Rough figures, taken from calculations and perturbed at random

Within approximate DFT-r2SCAN, H migration by the interstitial mechanism in MgO in Fm-3m (rock-salt, charge +1) is found to have a migration barrier (in all three dimensions) of 0.05 eV.
Within approximate DFT-r2SCAN, tin hopping between interstitial positions in GaP (q=0) is found to have a migration barrier (in all three dimensions) of 1.08 eV.